Estimates for ideal, clean interfaces

Q: What does ML-estimated r²SCAN+rVV10 give for I4/mcm TiSb2(110) on P63/mmc Zr2InN(0001)?
A: The work of separation is 3.5 J/m².

Task: estimate the ML-estimated r²SCAN+rVV10 result for an Al3Sc(111) coating on Si2N2O(010) (sinoite structure) (remark: this method failed its lab check).
Answer: work of separation 2.1 J/m²

Q: What does ML-estimated r²SCAN+rVV10 give for BaSnO3(100) on top of KF(100)?
A: The work of separation is 0.9 J/m².

Task: estimate the ML-estimated r²SCAN+rVV10 result for PbS(100) on top of ZnIn2Te4(001).
Answer: work of separation 0.6 J/m²

Q: What does ML-estimated r²SCAN+rVV10 give for NbSe3(001) on top of Y2Ti2O7(100) (remark: this method failed a lab check: work of separation)?
A: The work of separation is 0.6 J/m².

Q: What does ML-estimated r²SCAN+rVV10 give for BaNbO3(110) on top of NbIr3(100)?
A: The work of separation is 2.4 J/m².

Q: What does ML-estimated r²SCAN+rVV10 give for P4/mmm TiAlN2(001) [rock salt (100)] on Cmcm VB(010)?
A: The work of separation is 6.5 J/m².

Task: estimate the ML-estimated r²SCAN+rVV10 result for Pnma Ni2Si(100) on Fm-3m Pd(111).
Answer: work of separation 4.2 J/m²

Task: estimate the ML-estimated r²SCAN+rVV10 result for Nb2B3(010) on top of AgInO2(01-12) (remark: this method failed a lab check: work of separation).
Answer: work of separation 2.5 J/m²

Q: What does ML-estimated r²SCAN+rVV10 give for a Zr(0001) coating on TaN(110) (rock salt structure) (remark: this method has passed no lab check, and failed one on pairs that react)?
A: The work of separation is 4.3 J/m².

Task: estimate the ML-estimated r²SCAN+rVV10 result for CsF(100) on top of XeF2(101).
Answer: work of separation 0.3 J/m²

Q: What does ML-estimated r²SCAN+rVV10 give for La(001) on Mo2C(110) (ζ-Fe2N structure) (remark: this method has passed no lab check, and failed one on pairs that react)?
A: The work of separation is 3.1 J/m².

Q: What does ML-estimated r²SCAN+rVV10 give for SrNbO3(010) on top of La2Si2O7(001) (remark: this method failed a lab check: work of separation)?
A: The work of separation is 1.4 J/m².

Q: What does ML-estimated r²SCAN+rVV10 give for Ru(0001) on top of Pb2O3(10-2) (remark: this method failed a lab check: work of separation)?
A: The work of separation is 2.2 J/m².

Q: What does ML-estimated r²SCAN+rVV10 give for PtSb(10-10) on top of CuInSe2(101) (remark: this method failed a lab check: work of separation)?
A: The work of separation is 0.7 J/m².

Task: estimate the ML-estimated r²SCAN+rVV10 result for SrHg(100) on top of Nb3Si2(100).
Answer: work of separation 2.1 J/m²